Estimates for ideal, clean interfaces

Q: What does surrogate r²SCAN+rVV10 give for Fm-3m Pt(100) on C2/m TiO(201)?
A: The work of separation W$_{sep}$ is 4.5 J/m2.

Q: What does surrogate r²SCAN+rVV10 give for tetragonal Nb$_{5}$Se$_{4}$(100)/trigonal CaZn$_{2}$As$_{2}$(0001) (remark: this method failed a lab check: work of separation)?
A: The work of separation W$_{sep}$ is 0.4 J/m2.

Task: estimate the surrogate r²SCAN+rVV10 result for hexagonal Hf$_{2}$S(0001)/hexagonal AlB$_{2}$(0001).
Answer: work of separation W$_{sep}$ 5.4 J/m2

Task: estimate the surrogate r²SCAN+rVV10 result for Ce(111)/HfO$_{2}$(210) (polar orthorhombic hafnia type) (remark: this method failed a lab check: a work of adhesion's change between two substrates).
Answer: work of separation W$_{sep}$ 1.9 J/m2

Q: What does surrogate r²SCAN+rVV10 give for rutile RuO$_{2}$(110)/cubic CsBr(110) (remark: this method failed a lab check: work of separation)?
A: The work of separation W$_{sep}$ is 0.6 J/m2.

Q: What does surrogate r²SCAN+rVV10 give for tetragonal TiSb$_{2}$(110)/tetragonal NbP(001)?
A: The work of separation W$_{sep}$ is 3 J/m2.

Q: What does surrogate r²SCAN+rVV10 give for cubic Cu$_{3}$NbS$_{4}$(100)/perovskite CaSnO$_{3}$(010)?
A: The work of separation W$_{sep}$ is 1 J/m2.

Q: What does surrogate r²SCAN+rVV10 give for B2 TiTc(111)/hexagonal Li$_{3}$P(10-10) (remark: this method failed a lab check: work of separation)?
A: The work of separation W$_{sep}$ is 2.4 J/m2.

Task: estimate the surrogate r²SCAN+rVV10 result for cubic Laves phase ScNi$_{2}$(110)/tetragonal InGaAs$_{2}$(100) [zincblende (110)] (remark: this method failed a lab check: work of separation).
Answer: work of separation W$_{sep}$ 2.8 J/m2

Task: estimate the surrogate r²SCAN+rVV10 result for cubic Ir(111)/hexagonal ZrNi$_{3}$(0001).
Answer: work of separation W$_{sep}$ 5.5 J/m2

Task: estimate the surrogate r²SCAN+rVV10 result for P6/mmm ThNi2(10-10) on I41/amd YSi2(103).
Answer: work of separation W$_{sep}$ 3.5 J/m2

Task: estimate the surrogate r²SCAN+rVV10 result for tetragonal MoO$_{2}$(100)/hexagonal PdTe(0001).
Answer: work of separation W$_{sep}$ 1 J/m2

Task: estimate the surrogate r²SCAN+rVV10 result for trigonal Ti$_{6}$O(10-10)/hexagonal Zn(0001).
Answer: work of separation W$_{sep}$ 3.2 J/m2

Task: estimate the surrogate r²SCAN+rVV10 result for Pm-3m TiRu(111) on P-4m2 Ga2AsP(100) [zincblende (110)] (remark: this method failed a lab check: work of separation).
Answer: work of separation W$_{sep}$ 3.3 J/m2

Q: What does surrogate r²SCAN+rVV10 give for β-Mn-type Mo$_{3}$Al$_{2}$C(110)/hexagonal Tc(10-11)?
A: The work of separation W$_{sep}$ is 4.7 J/m2.

Task: estimate the surrogate r²SCAN+rVV10 result for tetragonal CuAl$_{2}$(110)/cubic YP(100).
Answer: work of separation W$_{sep}$ 1.6 J/m2

Task: estimate the surrogate r²SCAN+rVV10 result for rock-salt TbAs(100)/monoclinic Li$_{3}$TaO$_{4}$(001) (remark: this method failed a lab check: work of separation).
Answer: work of separation W$_{sep}$ 1.2 J/m2

Q: What does surrogate r²SCAN+rVV10 give for rhombohedral Sr$_{2}$NI(11-20)/trigonal Pr$_{2}$O$_{3}$(0001)?
A: The work of separation W$_{sep}$ is 0.9 J/m2.

Q: What does surrogate r²SCAN+rVV10 give for P63/mmc Ti(10-11) on Pm-3m SrTiO3(110) (remark: this method failed a lab check: work of separation)?
A: The work of separation W$_{sep}$ is 2.9 J/m2.

Task: estimate the surrogate r²SCAN+rVV10 result for cubic InSb(110)/tetragonal AgGaSe$_{2}$(101).
Answer: work of separation W$_{sep}$ 0.6 J/m2

Q: What does surrogate r²SCAN+rVV10 give for Ta(110)/CuAl2-type Ta$_{2}$Si(112) (remark: this method has passed no lab check, and failed one on pairs that react)?
A: The work of separation W$_{sep}$ is 4.7 J/m2.

Q: What does surrogate r²SCAN+rVV10 give for β-Mo$_{2}$N(001)/orthorhombic PtGe$_{2}$(110)?
A: The work of separation W$_{sep}$ is 2.6 J/m2.

Q: What does surrogate r²SCAN+rVV10 give for Fddd TiGe2(010) on P-3m1 CaCd2P2(0001) (remark: this method failed a lab check: work of separation)?
A: The work of separation W$_{sep}$ is 0.9 J/m2.

Task: estimate the surrogate r²SCAN+rVV10 result for Ta(110) on SrMoO4(001) (scheelite structure) (remark: this method failed a lab check: a work of adhesion's change between two substrates).
Answer: work of separation W$_{sep}$ 1.8 J/m2